{"formula": "tetragonal Ga2AsP (100) [zincblende (110)] grown on orthorhombic YGe (010)", "xc": "ML-r2SCAN+rVV10", "remark": "this method failed a lab check", "work of separation [J/m²]": 1.66}
{"formula": "Fm-3m Ir(111) on P21/c NdS2(011)", "xc": "ML-r2SCAN+rVV10", "remark": "this method failed a lab check", "work of separation [J/m²]": 1.96}
{"formula": "orthorhombic Al2TiO5 (010) grown on orthorhombic YF3 (101)", "xc": "ML-r2SCAN+rVV10", "remark": "this method failed a lab check", "work of separation [J/m²]": 1.05}
{"formula": "trigonal Co2AlSi2 (11-20) grown on orthorhombic Ag3PS4 (010)", "xc": "ML-r2SCAN+rVV10", "remark": "this method failed a lab check", "work of separation [J/m²]": 1.26}